K2O6PbTi2 (space group I4/mmm) | ML-r2SCAN meta-GGA | formation energy: -2.60 eV per atom